# Predictions of a model fitted to DFT for materials that may not exist

## HoZnPO (P63mc, #186), (10-10) surface plane
ML-DFT-r2SCAN results
remark: 4f levels left out
IP: 4.46 eV

## junction between Al0.25Ga0.75Sb and AlP0.4375Sb0.5625 (substrate: Al0.5625Ga0.4375Sb(001))
ML-HSE06 + SOC results
remark: this method failed a lab check
hole barrier from the first layer into the second layer: 0.43 eV

## NbSb7Cl7O37 (Cmcm, #63)
ML-DFT-HSE06 results
estimated band-gap energy: 0.00 eV

## La2ScTaO6 (Pc)
ML-r2SCAN+U results
electron band mass: 2.41 mₑ

## Na4PbSnO6 (I4)
ML-DFT-r2SCAN results
remark: without LO-TO splitting
maximum zone-center phonon frequency (no LO-TO splitting): 538 1/cm

## TiGa8C7 (R-3m, #166), (01-18) surface plane
ML-RPBE results
hydrogen adsorption energy calculated with the RPBE functional: -0.85 eV

## melt-quenched amorphous 75ZnO-20SiO2-5ZrO2 (mol%)
ML-r2SCAN+rVV10 results
remark: a learned potential made the glass
volumetric mass density: 4.78 g/cc

## Y3Th2Te3Pt3 (I4mm, #107)
ML-DFT-r2SCAN results
ρ(300 K): 65 μΩ·cm

## Ti2IrGe (P21/m, #11), (100) surface plane
ML-DFT-r2SCAN results
workfunction: 4.00 eV

## NaAu2PSe4 (I222)
ML-r2SCAN+rVV10 results
estimated band-gap energy: 1.01 eV

## Y6GaBi2 (R3m, #160)
ML-r2SCAN+rVV10 results
formation energy: -0.66 eV per atom

## SrCaNb8V2O24 (Pc, #7)
ML-r2SCAN+U+rVV10 results
estimated band-gap energy: 0.65 eV

## Ca2AuSn7 (P-4m2, #115)
ML-DFT-r2SCAN results
plasma frequency: 4.67 eV

## VNi on amorphous HfO2
ML-DFT-r2SCAN results
remark: a learned potential made the glass; this method failed a lab check
effective gate work function φ_m,eff: 4.00 eV

## Ca3Ni3Zn2 (Immm), (112) surface
ML-DFT-r2SCAN results
surface energy γ: 0.93 J m-2

## Tl(0001) on top of O-terminated delafossite-type PtCoO2(0001)
ML-r2SCAN+rVV10 results
remark: this method failed a lab check
work of separation: 2.13 J m-2

## SrMgTi2O6 (Pmc21, #26), at a temperature of 300 K
ML-DFT-r2SCAN results
κ_L (isotopically pure): 3.20 W m-1 K-1

## Nd2Mg3MnNi7GeO20 (C2/m, #12), (11-1) surface plane, from the bulk band edges
ML-DFT-HSE06 results
remark: 4f levels left out
IP: 6.03 eV

## Pb4Re6Se19 (I23), (110) surface
ML-RPBE results
hydrogen adsorption energy calculated with the RPBE functional: -0.07 eV

## NaAlS2 (R-3c, #167), (0001) surface plane, from the bulk band edges
ML-DFT-HSE06 results
IP: 3.60 eV

## C10H17ON (P1)
ML-DFT-r2SCAN results
direction-averaged coefficient of linear thermal expansion (CLTE) at 300 K: 26.2 ×10⁻⁶ K⁻¹

## GeSiN6 (Cmce)
ML-DFT-r2SCAN results
elastic shear modulus: 42.1 GPa

## Rb3NaRe2N6 (Cm)
ML-DFT-r2SCAN results
electronic contribution to the dielectric constant from r2SCAN: 4.16

## AlAs0.75P0.25/In0.0625Al0.9375As0.5625P0.4375 on AlAs(001)
ML-HSE06 + SOC results
remark: this method failed a lab check
hole barrier from the first layer into the second layer: 0.03 eV